# Surrogate-model predictions for known or invented materials

Compound & Symmetry & Case & Theory & Remark & Result \\
\hline
ScCs2Br5 & P4/mmm & - & ML-r2SCAN+rVV10 & - & c-axis electron effective mass 2.53 m₀ \\
Hf2PS2 & R-3m & - & ML-r2SCAN+rVV10 & - & lowest volume plasmon energy Ep 5.3 eV \\
BaAu2N4 & I4/mmm & neutral Au vacancy, Au-rich & ML-r²SCAN & - & change in total magnetic moment 0.40 μ_B \\
RuTa5Nb6 & Immm & - & ML-r²SCAN & - & unscreened free-carrier plasma energy ħω_p 6.52 eV \\
IrTaO4 & P2_1/c & - & ML-r2SCAN+U & - & electron DOS effective mass 2.00 m₀ \\
Cs4K6Zn15Sb15 & P63/mcm & - & ML-r2SCAN+rVV10 & - & R at λ = 450 nm 40.0 % \\
Ir7Zr & Fm-3m & - & ML-r²SCAN & - & imaginary part of the interband dielectric function at 0.75 eV 71 \\
Fe4GeB4O20S2 & P-3 & - & ML-r2SCAN+U & - & predicted direct band gap 2.65 eV \\
film of Cu3Au(111) on Hf-ended SrHfO3(010) (orthorhombic perovskite structure) & - & - & ML-r2SCAN+rVV10 & this method failed a lab check & Young contact angle θY 107 ° \\
Cu6CdY2S7 & P2_1/m & - & ML-r2SCAN shifted to the HSE06 gap & - & long-wavelength birefringence 0.100 \\
Fe4Zr6In3 & P6_3/mmc & - & ML-r²SCAN & - & DOS at EF 0.63 per eV per atom \\
Ti3NiZnCaO9 & P3 & - & ML-r2SCAN+U and HSE06 & - & energy-harvesting figure of merit FOM_max 0.34 GPa \\
FrSrYCl6 & P312 & - & ML-r2SCAN+rVV10 & - & c-axis electron effective mass 2.77 m₀ \\
CeLaH2Se2 & P-6m2 & H-site vacancy (VH), under the most favorable growth conditions for the defect & ML-r2SCAN with HSE06 band edges & further charges may be stable & defect formation energy of the +2 charge state for EF at the valence band edge -0.80 eV \\
Rb2HfAs2O8 & P-3 & - & ML-r2SCAN with spin–orbit coupling & - & spin-splitting parameter α of the conduction band 0.0000 eV Å \\
Ca8HfZr3Mo4O24 & I-4m2 & - & ML-r2SCAN+U shifted to the HSE06 gap & - & predicted absorption edge offset above Eg 0.679 eV \\
CuHfO3 & R3c & - & ML-r2SCAN+U and HSE06 & - & highest electromechanical coupling k² in the thickness-shear mode 3.0 % \\
CoCu2F6 & P2_1/c & - & ML-r2SCAN+U & - & predicted volume deformation potential of the minimum direct band gap 1.21 eV \\
Ba4Ru2In5 & P2/m & - & ML-r²SCAN & - & L* 78.4 \\
GaLa6Sb2 & P-62m & - & ML-r²SCAN & - & Fermi-level density of states 0.584 per eV per atom \\
Zn3Rh2Hf3 & P-62m & - & ML-r²SCAN & - & Fermi-level density of states 0.569 per eV per atom \\
NaBiO3(0001) covered by PrBr3(10-10) & - & - & ML-r2SCAN+rVV10 with HSE06 band edges & 4f levels left out & conduction-band offset (PrBr3 minus NaBiO3) 1.46 eV \\
YBaSSe & R3m & - & ML-r2SCAN+rVV10 & - & lowest bare plasma energy over all polarisations 3.69 eV \\
SnAlNb6 & Amm2 & - & ML-r²SCAN & - & root-mean-square Fermi velocity 3.42 ×10⁵ m/s \\